# ML estimates for real and hypothetical materials (not first-principles results)

Calculations on Cd3In6Ge5Sb2P14 [C2] with ML-r2SCAN + SOC yield an energy separation of the spin-split conduction bands of 0.1 meV. With ML-r2SCAN + SOC, we obtain for Al4As4Br16Zn11 [P-6c2, #188] an energy separation of the spin-split conduction bands of 0.0 meV. With ML-r2SCAN + SOC, we obtain for the cesium sodium gold chloride Cs2NaAuCl6 [I4/mmm, #139] an energy separation of the spin-split conduction bands of 0.0 meV. With ML-r2SCAN + SOC, we obtain for the sodium gold antimonide Na2AuSb [Cmcm, #63] an energy separation of the spin-split conduction bands of 0.0 meV.